Estimates, from a fitted model

For each compound: ML-estimated fundamental gap [eV]; ML-estimated melting point [K]; ML-estimated static dielectric constant
InPS2.6O0.4, 2.5 880 12.6
BaFe2S4, 0.79 1300 15.3
CsMgBr3, 6.5 810 7.4
C3H10PI, 4.9 340 3.84
Ga2H14C4S5N2, 3.9 490 5.4
Ru0.4Pt0.6S1.92, 0.63 1300 15.5
KCaAs, 1.3 1400 11.3
CaSm0.8Gd0.2AgTe3, 1.3 1400 16.9
K2MoO6Te, 3.7 970 10.7
Ga0.4Sb1.6Te0.3, 0.45 790 33.6
Na2SnIn4O8, 3.2 1600 14.3
AlSb0.04N0.96, 4.7 2400 9.5
LaN0.893S0.047, 1.4 2200 77
NaSb3GeS7, 2.0 800 30.3
Bi0.7Dy0.3VO4 [I41/amd], 2.6 1500 27.4
AlN0.97Sb0.03, 4.9 2500 9.4
Li3BiSe0.15S2.85, 1.9 1000 24.9
Ge3PO4F3, 5.1 560 10.5
Co0.95Zn0.05Nb2O6, 2.5 1700 25.8
ErAs3Zn3, 0.63 1400 20.5
Al0.92Ga0.08As0.556Sb0.444, 1.6 1400 11.5
MnVAg2Mo6S13, 0.51 1400 13.5
FeSb(SeO3)3, 2.7 910 11.7
In0.9Al0.1AsS3, 2.1 840 21.6
CaLaIO2, 4.9 1900 14.3
Bi0.65Dy0.35VO4, 2.6 1400 26.8
Ag2SnTe3, 0.23 830 15.0
Ag3P15I2, 1.6 950 11.9
I2.5Y0.36Nb0.64Cl6, 1.9 480 6.1
LaSb0.95V0.05Se2O, 0.78 1300 51
YTlS2, 2.1 1600 22.7
NaSb(PSe3)2, 1.9 750 14.9